Estimates for ideal, clean interfaces

Q: What does ML-predicted r2SCAN+rVV10 give for AlP (110) (F-43m) deposited on Sr3BiN (110) (Pm-3m)?
A: The interfacial work of separation is 0.88 J/m2.

Task: estimate the ML-predicted r2SCAN+rVV10 result for CoAl (110) on B-terminated AlB2 (0001) (remark: this method has passed no lab check, and failed one on pairs that react).
Answer: interfacial work of separation 3.49 J/m2

Task: estimate the ML-predicted r2SCAN+rVV10 result for Im-3m Na(100) on P63/mmc Ta2GaC(0001).
Answer: interfacial work of separation 1.43 J/m2

Q: What does ML-predicted r2SCAN+rVV10 give for ThRh3 (111) (Pm-3m) deposited on YOF (0001) (R-3m) (remark: this method failed a lab check: work of separation)?
A: The interfacial work of separation is 0.67 J/m2.

Task: estimate the ML-predicted r2SCAN+rVV10 result for Pd (110) (Fm-3m) deposited on NiGe (101) (Pnma).
Answer: interfacial work of separation 3.91 J/m2

Task: estimate the ML-predicted r2SCAN+rVV10 result for Pnma MoGe2(001) on P4/mbm Ta3B2(100).
Answer: interfacial work of separation 5.75 J/m2

Q: What does ML-predicted r2SCAN+rVV10 give for Si3Ge (112) (P-4m2) [diamond structure (110)] deposited on AlN (11-20) (P63mc)?
A: The interfacial work of separation is 2.24 J/m2.

Task: estimate the ML-predicted r2SCAN+rVV10 result for Cr3C (010) (Pnma) deposited on HfB12 (111) (Fm-3m).
Answer: interfacial work of separation 6.96 J/m2

Task: estimate the ML-predicted r2SCAN+rVV10 result for Pm-3m Ti3AlC(100) on Fm-3m ZrC(100).
Answer: interfacial work of separation 2.75 J/m2

Q: What does ML-predicted r2SCAN+rVV10 give for Co2MnGa (100) (Fm-3m) deposited on ScSe (100) (Fm-3m)?
A: The interfacial work of separation is 2.4 J/m2.

Task: estimate the ML-predicted r2SCAN+rVV10 result for YPt3 (110) (Pm-3m) deposited on NaF (100) (Fm-3m) (remark: this method failed a lab check: work of separation).
Answer: interfacial work of separation 0.73 J/m2

Task: estimate the ML-predicted r2SCAN+rVV10 result for Fd-3m ScNi2(100) on R-3m NaYS2(0001) (remark: this method failed a lab check: work of separation).
Answer: interfacial work of separation 1.19 J/m2